Estimates, from a fitted model

Table. ML-estimated volume per atom [Å³].
Pt2SnY4Ge4 | 20.9
MoRb2Cl6 | 27.5
CoLa2SeO6 | 13.34
MgSeS4·H2S | 19.18
CuPC3ClO3 | 17.16
TlK2Br5 | 34.5
LiTl2Cl5 | 25.8
YLiSe2O6 | 14.13
Hg3Rb2Se4 | 30.2
Sr3IN | 29.8
CoEuGe | 20.1
V5CoH7C7 | 7.79
Mo0.19W0.81S2 | 17.73
Ca2ZnS3 | 21.8
HfLa2Te5 | 29.9
V4Na2O11 (space group Cc) | 12.52